Rough figures, taken from calculations and perturbed at random

formula & space group & case & functional & remark & result \\
\hline
tetragonal SrTiO₃ & - & aluminum on the titanium site next to sodium on the strontium site (Al_Ti–Na_Sr) & approximate HSE06 hybrid DFT & sensitive to the host's soft mode; the perfect host can distort, which the reference lacks; the host may rearrange around Al_Ti–Na_Sr(0) & association energy (neutral pair from neutral constituents, positive if bound) 0.57 eV \\
monoclinic Ga₂O₃ & - & carbon on the oxygen site next to an oxygen monovacancy (C_O–V_O) & approximate HSE06 hybrid DFT & the host may rearrange around C_O–v_O(+4) & (+2/+4) defect level above the top of the valence band 1.91 eV \\
tetragonal GeO₂ & P4₂/mnm & Siᵢ migration, rutile, doubly positive & approximate r2SCAN meta-GGA & At the lowest form or the saddle a carrier is only weakly bound, and spreads over much of the supercell & migration energy barrier along the [0 0 1] direction 2.04 eV \\
AlN & P63mc & In migration by the interstitial mechanism, wurtzite, charge +1 & approximate r2SCAN meta-GGA & r2SCAN's barrier changed by +0.47 eV from the smaller supercell to the larger, so it may not be converged in the cell's size & migration energy barrier Em parallel to the (0 0 1) plane 0.03 eV \\
bixbyite Y₂O₃ & - & germanium on the yttrium site next to an interstitial hydrogen atom (Ge_Y–Hᵢ) & approximate HSE06 hybrid DFT & - & association energy (Fermi level at the host's own trapped hole's level, positive if bound) 0.45 eV \\
wurtzite GaN & - & carbon on the nitrogen site next to oxygen on the nitrogen site (C_N–O_N) & approximate HSE06 hybrid DFT & - & association energy (C_N[0] + O_N[+1] → (C_N–O_N)[+1], positive if bound) 0.36 eV \\
cubic TiC & Fm3̄m & vacancy-assisted diffusion of substitutional germanium on titanium sites, rock-salt & approximate r2SCAN meta-GGA & The search reached its limit of time before it had tried every likely hop, so a lower path is likelier than usual; The C atoms round a vacancy of Ti can bond to each other in many ways, of which a search meets only some & three-dimensional migration energy 3.77 eV \\
Sc2O3 & Ia-3 & Ag migration by the interstitial mechanism, bixbyite, charge +1 & approximate r2SCAN meta-GGA & - & three-dimensional migration energy 1.23 eV \\